Machine-learning estimates for possibly hypothetical materials (not simulated directly):

Calculations on NiGeRuO5 [Cc] with ML-DFT-HSE06 yield an electronic permittivity of 6.04. Calculations on K2AcIO6 [Fm-3m] with ML-DFT-r2SCAN yield an electronic permittivity by r2SCAN of 3.29. With ML-DFT-r2SCAN, we obtain for InGaO2 [#46] an electronic permittivity by r2SCAN of 7.07. Calculations on CaZrSnP2N2O13 [#12] with ML-DFT-r2SCAN yield an electronic permittivity by r2SCAN of 3.00.